Surrogate-model predictions

- alpha-quartz silicon dioxide (P3₂21), Lu_Si–B_Si center: ML-HSE (remark: shallow levels aren't counted) (0/-) level relative to the valence band maximum 2.24 eV
- monoclinic gallia, Nᵢ–Feᵢ center: ML-predicted HSE (remark: shallow levels aren't counted) (3+/+) level relative to the valence band maximum 1.5 eV
- o-hafnium dioxide (Pca2₁), Nb_Hf–Be_Hf center: ML-predicted HSE (remark: shallow levels aren't counted) (+/-) level relative to the valence band maximum 1.27 eV
- BN (F-43m), Nb on B's site next to S on N's site: ML-estimated HSE (remark: shallow levels aren't counted) (3+/2+) level relative to the valence band maximum 1.86 eV